Surrogate-model predictions

- I-4 ZnAl$_2$Te$_4$(100) deposited on Ibam SiSe$_2$(010): ML-r2SCAN+rVV10 work of separation 0.17 J/m²
- Pnma YCuS$_2$(100) deposited on Pmn2$_1$ AgCu$_2$PS$_4$(010): ML-r2SCAN+rVV10 work of separation 0.65 J/m²
- Pnma TiSi(110) on Pnma BaCeO3(001): ML-r2SCAN+rVV10 (remark: this method failed a lab check: work of separation) work of separation 1.58 J/m²
- Pm-3n Nb$_3$Au(111) deposited on P4$_2$/nmc HfO$_2$(101): ML-r2SCAN+rVV10 (remark: this method failed a lab check: work of separation) work of separation 2.2 J/m²
- P6/mmm MgB2(10-11) on Pm-3m ErMg(111): ML-r2SCAN+rVV10 work of separation 2.48 J/m²
- P-3m1 Sc$_2$C(0001) deposited on R-3m RbErO$_2$(10-14): ML-r2SCAN+rVV10 (remark: this method failed a lab check: work of separation) work of separation 1.34 J/m²
- Pnma TiB(210) deposited on Fm-3m TaN(100): ML-r2SCAN+rVV10 work of separation 4.24 J/m²
- P2$_1$/m ZrTe$_3$(10-1) deposited on Pm-3m TiIr$_3$(110): ML-r2SCAN+rVV10 work of separation 3.01 J/m²
- I4/mmm MoSi$_2$(101) deposited on R3c LiNbO$_3$(11-20): ML-r2SCAN+rVV10 (remark: this method failed a lab check: work of separation) work of separation 1.56 J/m²
- Sc(0001) on YVO4(100) (zircon structure): ML-r2SCAN+rVV10 (remark: this method failed a lab check: a work of adhesion's change between two substrates) work of separation 2.99 J/m²
- I4/mmm Ca$_4$Sb$_2$O(001) deposited on P2/c MgWO$_4$(11-1): ML-r2SCAN+rVV10 work of separation 0.62 J/m²
- P6$_3$/mmc Cr$_2$AlC(0001) deposited on R-3m NaTlO$_2$(10-14): ML-r2SCAN+rVV10 (remark: this method failed a lab check: work of separation) work of separation 3.84 J/m²
- Ca(001)/Sc$_2$Si$_2$O$_7$(110) interface: ML-r2SCAN+rVV10 (remark: this method failed a lab check: a work of adhesion's change between two substrates) work of separation 0.97 J/m²
- Fd-3m MgCu$_2$(100) deposited on R-3c Cr$_2$O$_3$(10-11): ML-r2SCAN+rVV10 (remark: this method failed a lab check: work of separation) work of separation 2.84 J/m²
- Fm-3m Pt(111) on Pnnm CrB4(100): ML-r2SCAN+rVV10 work of separation 4.57 J/m²
- P-3m1 CaI$_2$(0001) deposited on Fddd Sc$_2$S$_3$(001): ML-r2SCAN+rVV10 work of separation 0.26 J/m²
- I4/mcm Mo5Ge3(100) on P42/mnm RuIn3(001): ML-r2SCAN+rVV10 (remark: this method failed a lab check: work of separation) work of separation 2.29 J/m²
- P6/mmm HfB$_2$(10-11) deposited on P-3m1 SrMg$_2$Sb$_2$(10-11): ML-r2SCAN+rVV10 (remark: this method failed a lab check: work of separation) work of separation 1.55 J/m²
- P63/mmc Ru(10-11) on R-3m NaTmS2(10-14): ML-r2SCAN+rVV10 (remark: this method failed a lab check: work of separation) work of separation 2.03 J/m²
- CuPd(110) on TiO2(001) (brookite structure): ML-r2SCAN+rVV10 (remark: this method failed a lab check: a work of adhesion's change between two substrates) work of separation 1.2 J/m²
- P6/mmm NbB2(0001) on P6/mmm ScB2(0001): ML-r2SCAN+rVV10 work of separation 8.22 J/m²
- P6$_3$/mmc Cd(10-10) deposited on Fm-3m Pt(100): ML-r2SCAN+rVV10 work of separation 3.63 J/m²
- P21/m Pt6Si5(001) on R-3m Bi2Se3(0001): ML-r2SCAN+rVV10 (remark: this method failed a lab check: work of separation) work of separation 0.84 J/m²
- R-3m Sb(0001) on F-43m ZnS(111)A: ML-r2SCAN+rVV10 (remark: this method failed a lab check: work of separation) work of separation 0.35 J/m²
- R-3m Pt$_3$Te$_4$(0001) deposited on P6$_3$mc GaN(10-10): ML-r2SCAN+rVV10 (remark: this method failed a lab check: work of separation) work of separation 0.58 J/m²
- P6$_3$mc AlN(10-10) deposited on I4/mmm Ca$_4$P$_2$O(001): ML-r2SCAN+rVV10 work of separation 1.16 J/m²
- Pd(111) on OsO2(101) (rutile structure): ML-r2SCAN+rVV10 (remark: this method has passed no lab check, and failed one on pairs that react) work of separation 2.22 J/m²
- Pm-3m CsHgF$_3$(100) deposited on Cmcm CsCuO(100): ML-r2SCAN+rVV10 work of separation 1.06 J/m²
- Fm-3m TaN(100) deposited on I4$_1$/a HfGeO$_4$(001): ML-r2SCAN+rVV10 (remark: this method failed a lab check: work of separation) work of separation 1.79 J/m²
- Fm-3m Pt(111) deposited on Immm Rb$_2$PtS$_2$(011): ML-r2SCAN+rVV10 (remark: this method failed a lab check: work of separation) work of separation 0.99 J/m²
- Fm-3m Ir(100) deposited on I4/mmm Ba$_2$SnO$_4$(001): ML-r2SCAN+rVV10 (remark: this method failed a lab check: work of separation) work of separation 1.01 J/m²
- P6$_2$22 NbSi$_2$(10-10) deposited on Fm-3m Co$_2$FeAl(110): ML-r2SCAN+rVV10 work of separation 3.64 J/m²